| Crystal | Symmetry | Theory | Remark | Result |
|---|---|---|---|---|
| ZrB12/BP(001) Schottky junction | - | ML-r2SCAN with HSE06 band edges | this method failed a lab check | n-type Schottky barrier 0.96 eV |
| Bi2Se3(0001) on an AgCl(100) substrate | - | ML-r2SCAN+rVV10 | this method failed a lab check | interfacial work of separation 0.39 J/m2 |
| Ca2LaPtO6 (calcium lanthanum platinum oxide) | P21/c | ML-DFT-r2SCAN | - | K0 130 GPa |
| Tl/BeTe(001) Schottky junction | - | ML-DFT-r2SCAN | - | γ_int 0.20 J/m2 |
| amorphous SnO2-Ga2O3-ZnO (molar ratio 71.7:15.6:12.7) | - | ML-r2SCAN+rVV10 | a learned potential made the glass | formation energy E_f -1.79 eV/atom |
| Hg0.125Zn0.5625Cd0.3125Se0.4375Te0.5625/Cd0.375Mg0.625Se on InP(001) | - | ML-HSE06 + spin-orbit coupling | this method failed a lab check | valence band offset (Hg0.125Zn0.5625Cd0.3125Se0.4375Te0.5625 relative to Cd0.375Mg0.625Se) 1.24 eV |
| Na3BeH5 (sodium beryllium hydride) | I4/mcm | ML-r2SCAN+rVV10 | - | shear elastic modulus 21.5 GPa |
| amorphous SiO2-SrO-TiO2-WO3 (molar ratio 61:30:5:4) | - | an ML model of a learned potential | - | density (d) 3.20 g/cc |